Crystal	Space group	System	Functional	Cutoff frequency for 90% of the phonon heat transport [1/cm]
AgAl3(NO3)4	C2	T = 300 K	ML-DFT-r2SCAN	299
Ca5(PO4)3F (calcium fluoride phosphate)	P6_3/m	T = 300 K	ML-DFT-r2SCAN	243
La2MnHfS6	P21/c	at 300 K	ML-DFT-r2SCAN	124
CrMo2Se4S2	Pc	T = 300 K	ML-r2SCAN+rVV10	140
NaLi2CuF6	R3	at 300 K	ML-DFT-r2SCAN	149
Ba3Rh(CN)3	P6_3/m	T = 300 K	ML-DFT-r2SCAN	91
Cs2ZnGeBi2Te4S3	C2	T = 300 K	ML-DFT-r2SCAN	70.1
Sr4CoVO8	Cmmm	at 300 K	ML-r2SCAN+U	264
AlPuNbO6	C2/c	T = 300 K	ML-r2SCAN+U	201
LaYO2Se	I4mm	T = 300 K	ML-DFT-r2SCAN	381
EuFe3(BO3)4	P-1	T = 300 K	ML-r2SCAN+U	234
Hf2Sc2Se3S6	Fddd	at 300 K	ML-r2SCAN+rVV10	118